Estimated by a model fitted to DFT

formula & system & method & migration barrier [eV] \\
\hline
3C-CSi & vacancy-mediated Sr diffusion on the Si sublattice, q = +2 & estimated r2SCAN & 5.16 \\
diamond-cubic Ge & vacancy-mediated Ru diffusion on the Ge sublattice, q = 0 & ML-estimated r2SCAN & 1.53 \\